Surrogate-model predictions

Task: estimate the surrogate r²SCAN+rVV10 result for Ni(100) grown on ZrGe(110).
Answer: work of separation W$_{sep}$ 3.37 J/m^2

Task: estimate the surrogate r²SCAN+rVV10 result for PtSe$_{2}$(0001) grown on Ag$_{2}$MoO$_{4}$(111) (remark: this method failed a lab check: work of separation).
Answer: work of separation W$_{sep}$ 0.52 J/m^2

Task: estimate the surrogate r²SCAN+rVV10 result for BaMg$_{2}$Bi$_{2}$(0001) grown on NbFeSb(110).
Answer: work of separation W$_{sep}$ 1.46 J/m^2

Task: estimate the surrogate r²SCAN+rVV10 result for Mo$_{5}$Si$_{3}$(101) grown on KAgO(101) (remark: this method failed a lab check: work of separation).
Answer: work of separation W$_{sep}$ 1.78 J/m^2

Q: What does surrogate r²SCAN+rVV10 give for LuMg(111) grown on InS(010) (remark: this method failed a lab check: work of separation)?
A: The work of separation W$_{sep}$ is 3.28 J/m^2.

Task: estimate the surrogate r²SCAN+rVV10 result for Bi$_{3}$Se$_{4}$(0001) grown on MoP(10$\bar{1}$0).
Answer: work of separation W$_{sep}$ 0.69 J/m^2

Task: estimate the surrogate r²SCAN+rVV10 result for ScNbO$_{4}$(110) grown on rhombohedral GeTe(11$\bar{2}$0).
Answer: work of separation W$_{sep}$ 0.48 J/m^2

Q: What does surrogate r²SCAN+rVV10 give for P63/mmc Ta2AlC(0001) on Pm-3m Fe4N(111)?
A: The work of separation W$_{sep}$ is 5.36 J/m^2.

Q: What does surrogate r²SCAN+rVV10 give for ZnTe(110) grown on Cs$_{2}$ZrCl$_{6}$(110)?
A: The work of separation W$_{sep}$ is 0.14 J/m^2.

Q: What does surrogate r²SCAN+rVV10 give for CoSn$_{2}$(100) grown on K(111)?
A: The work of separation W$_{sep}$ is 1.23 J/m^2.

Task: estimate the surrogate r²SCAN+rVV10 result for the WB(112)/Pb(001) interface (remark: this method has passed no lab check, and failed one on pairs that react).
Answer: work of separation W$_{sep}$ 1.56 J/m^2

Q: What does surrogate r²SCAN+rVV10 give for Fm-3m Cs2SnCl6(111) on P-3m1 CaCd2As2(0001)?
A: The work of separation W$_{sep}$ is 0.34 J/m^2.

Task: estimate the surrogate r²SCAN+rVV10 result for a trigonal ZrTe2(0001)/cubic K2PtCl6(100) junction (remark: this method failed a lab check: work of separation).
Answer: work of separation W$_{sep}$ 0.16 J/m^2

Q: What does surrogate r²SCAN+rVV10 give for Pd$_{3}$B(001) grown on CoPt(100)?
A: The work of separation W$_{sep}$ is 3.43 J/m^2.

Q: What does surrogate r²SCAN+rVV10 give for P-43m Cu3TaSe4(110) on F-43m InSb(110)?
A: The work of separation W$_{sep}$ is 0.55 J/m^2.

Q: What does surrogate r²SCAN+rVV10 give for WTe$_{2}$(001) grown on Rb$_{2}$PbCl$_{6}$(111) (remark: this method failed a lab check: work of separation)?
A: The work of separation W$_{sep}$ is 0.26 J/m^2.

Q: What does surrogate r²SCAN+rVV10 give for the NaF(110)/Mo(110) interface (remark: this method failed a lab check: a work of adhesion's change between two substrates)?
A: The work of separation W$_{sep}$ is 0.63 J/m^2.

Task: estimate the surrogate r²SCAN+rVV10 result for W$_{5}$Si$_{3}$(101) grown on Be(10$\bar{1}$1).
Answer: work of separation W$_{sep}$ 3.44 J/m^2

Task: estimate the surrogate r²SCAN+rVV10 result for Cmcm YGe(001) on Fm-3m Ag(111).
Answer: work of separation W$_{sep}$ 1.65 J/m^2

Task: estimate the surrogate r²SCAN+rVV10 result for the MgF$_{2}$(101)/W(110) interface (remark: this method failed a lab check: a work of adhesion's change between two substrates).
Answer: work of separation W$_{sep}$ 0.78 J/m^2

Task: estimate the surrogate r²SCAN+rVV10 result for Pd$_{2}$B(101) grown on Ta$_{5}$Si$_{3}$(101).
Answer: work of separation W$_{sep}$ 4.25 J/m^2

Task: estimate the surrogate r²SCAN+rVV10 result for SrNbO$_{3}$(010) grown on TiSi$_{2}$(001) (Fddd).
Answer: work of separation W$_{sep}$ 2.53 J/m^2

Task: estimate the surrogate r²SCAN+rVV10 result for the Ta$_{2}$Si(112)/Ag(001) interface (remark: this method has passed no lab check, and failed one on pairs that react).
Answer: work of separation W$_{sep}$ 2.64 J/m^2

Q: What does surrogate r²SCAN+rVV10 give for hexagonal GaN(10$\bar{1}$0) grown on BaBr$_{2}$(101)?
A: The work of separation W$_{sep}$ is 0.78 J/m^2.

Task: estimate the surrogate r²SCAN+rVV10 result for CoSi$_{2}$(110) grown on RbO(011) (remark: this method failed a lab check: work of separation).
Answer: work of separation W$_{sep}$ 0.67 J/m^2

Task: estimate the surrogate r²SCAN+rVV10 result for Ni$_{3}$Si(110) grown on BaBr$_{2}$(100) (remark: this method failed a lab check: work of separation).
Answer: work of separation W$_{sep}$ 1.01 J/m^2

Task: estimate the surrogate r²SCAN+rVV10 result for Pt$_{5}$Se$_{4}$(001) grown on NiAl(110).
Answer: work of separation W$_{sep}$ 1.82 J/m^2

Q: What does surrogate r²SCAN+rVV10 give for the NbN(110)/Sb(0001) interface (remark: this method has passed no lab check, and failed one on pairs that react)?
A: The work of separation W$_{sep}$ is 1.35 J/m^2.

Q: What does surrogate r²SCAN+rVV10 give for SrTiO$_{3}$(110) grown on DyCl$_{3}$(010)?
A: The work of separation W$_{sep}$ is 0.4 J/m^2.

Task: estimate the surrogate r²SCAN+rVV10 result for P63/mmc V2AlC(0001) on Fm-3m ThSe(100).
Answer: work of separation W$_{sep}$ 2.5 J/m^2

Task: estimate the surrogate r²SCAN+rVV10 result for Fd-3m LaRh2(111) on Pbcn W2C(010).
Answer: work of separation W$_{sep}$ 3.78 J/m^2

Task: estimate the surrogate r²SCAN+rVV10 result for CaGeN$_{2}$(100) grown on BaO$_{2}$(110).
Answer: work of separation W$_{sep}$ 1.19 J/m^2